| Crystal | Symmetry | System | Functional | Remark | Result |
|---|---|---|---|---|---|
| monolayer Bi2Se3 on TiS2 | - | - | ML-r2SCAN+rVV10 with HSE06 band edges | this method failed a lab check | n-type barrier height 0.35 eV |
| Cs5F2H3 | P63/m, no. 176 | - | ML-DFT-r2SCAN | - | valence-band hole effective mass 3.3 mₑ |
| GeK2Te4Zn(110) slab | I-42m, no. 121 | - | ML-DFT-r2SCAN | - | ionization potential 3.28 eV |
| Hf3N12Ni7Pd6Ti9 | P4mm, no. 99 | - | ML-DFT-r2SCAN | - | ħω_p 2.84 eV |
| Se3V2 | C2/m, no. 12 | - | ML-r2SCAN+rVV10 | - | predicted energy band gap 0.00 eV |
| YSi2(10-10) [P6/mmm]/Ca2Sn(001) [Pnma] junction | - | - | ML-r2SCAN+rVV10 | this method failed a lab check | separation work 1.35 J m-2 |
| amorphous Ta0.44Si0.42Mg0.14O1.196N0.589 | - | - | an ML model of a learned potential | - | specific mass 5.34 g/cm^3 |
| amorphous La55Bi28S17 | - | - | ML-DFT-r2SCAN | a learned potential made the glass | static dielectric constant 23.1 |
| Nb | Im-3m | dilute Ca solute | ML-DFT-r2SCAN | - | ΔH_sol (elemental solute reference) 2.32 eV |
| gold (Au) | Fm-3m, no. 225 | dilute In impurity | ML-DFT-r2SCAN | - | ΔH_sol (elemental solute reference) -0.61 eV |
| amorphous 54Al2O3–23La2O3–23SiO2 (mol%) | - | - | ML-r2SCAN+rVV10 | a learned potential made the glass | energy of formation from the elements -3.36 eV/atom |
| ZnTa2O3(PO4)2 | C2/c | - | ML-DFT-r2SCAN | - | static εr 17.0 |
| C3NbZr3(010) slab | Cmcm, no. 63 | - | ML-RPBE | - | DFT-RPBE adsorption energy E_ads of O -2.29 eV |
| Rb2Mg3PRuBr6F3 | P-1 | - | ML-DFT-HSE06 | - | predicted energy band gap 2.21 eV |
| As4Mn2V | C2/m, no. 12 | - | ML-DFT-r2SCAN | - | shear modulus μ 48.3 GPa |
| Cs7NaO12Pb8(110) slab | P1, no. 1 | - | ML-DFT-r2SCAN | - | specific surface energy 0.25 J m-2 |
| ZnCdSe (Zn content 62.5%)/Cd0.6875Mg0.3125S0.1875Se0.8125 heterojunction, (001) orientation, at the in-plane lattice constant of MgSe | - | - | ML-HSE06 with spin–orbit coupling | this method failed a lab check | valence band lineup (Zn0.625Cd0.375Se measured from Cd0.6875Mg0.3125S0.1875Se0.8125) 0.32 eV |
| Be4Ga2Ge3SiN10 | P21 | - | ML-DFT-r2SCAN | - | shear modulus μ 147 GPa |
| BHLi2O3 | Pnma, no. 62 | - | ML-DFT-r2SCAN | - | static εr 5.17 |
| diamond(110)/MnSi interface | - | - | ML-r2SCAN with HSE06 band edges | this method failed a lab check | n-type barrier height 4.29 eV |
| single-layer WSSe (Se side down) on an Ir(111) electrode | - | - | ML-r2SCAN+rVV10 | - | unrelaxed interfacial cleavage energy 0.98 J m-2 |
| CdSSe (Se content 50%)/AlAsSb (Sb content 50%) heterojunction, (001) orientation, at the in-plane lattice constant of GaSb | - | - | ML-HSE06 with spin–orbit coupling | this method failed a lab check | valence band lineup (CdS0.5Se0.5 measured from AlAs0.5Sb0.5) -1.13 eV |
| Sc3SiTe2(0001) slab | R-3m, no. 166 | - | ML-DFT-r2SCAN | - | specific surface energy 0.77 J m-2 |
| GaLiTi | P4/nmm, no. 129 | - | ML-r2SCAN+rVV10 | - | predicted energy band gap 0.00 eV |
| Au2O3 | Fdd2 | N on O's site | ML-r2SCAN with HSE06 band edges | further charges may be stable | (+/0) charge transition level above the VBM 0.29 eV |
| AsO11SUV | P-1, no. 2 | - | ML-DFT-HSE06 | - | predicted energy band gap 3.52 eV |
| In0.5Ga0.5As0.9375Sb0.0625/InAlP (In content 93.75%) heterojunction, (110) orientation, at the in-plane lattice constant of InP | - | - | ML-HSE06 with spin–orbit coupling | this method failed a lab check | conduction band lineup (In0.9375Al0.0625P measured from In0.5Ga0.5As0.9375Sb0.0625) 0.35 eV |
| Ga2Nb4S7 | P42nm, no. 102 | - | ML-DFT-r2SCAN | - | shear modulus μ 40.1 GPa |
| amorphous B0.8La0.2O1.5 on GaN | - | - | ML-r2SCAN with hybrid band edges | a learned potential made the glass; this method failed a lab check | conduction-edge offset (B0.8La0.2O1.5 minus GaN) 3.75 eV |
| amorphous As38Si8Se54 | - | - | ML-r2SCAN+rVV10 | a learned potential made the glass | energy of formation from the elements -0.11 eV/atom |
| Ce2In8Pd(101) slab | P4/mmm, no. 123 | - | ML-DFT-r2SCAN | - | specific surface energy 0.91 J m-2 |
| CdHgSe4Sr2 | P21, no. 4 | cadmium vacancy (VCd), optimal growth conditions for forming the defect | ML-r2SCAN+rVV10 with HSE06 band edges | further charges may be stable | energy of defect formation with the Fermi level at the gap centre 1.23 eV |